These calculated values have been blurred a little, so none is exact.

The short answer is that the approximate HSE06 metastable (3+/2+) CTL above the VBM for the Be-C pair (Be_Ga–C_O) in β-Ga₂O₃ is about 3.2 eV.
System: the Sn-N pair (Sn_Hf–Nᵢ) in monoclinic HfO₂; functional: approximate r2SCAN; (2+/+) CTL above the VBM: 0.85 eV.
The approximate r2SCAN+rVV10 with HSE06 band edges valence-band edge of the bottom layer above that of the top layer for a SnS/HfS₂ heterobilayer (remark: this method failed a lab check: barrier for holes) is about -1.2 eV.
The table lists the approximate HSE06 (+/0) CTL above the VBM for N on O's site next to Ti on Mg's site in MgO (Fm-3m) as 3.87 eV.
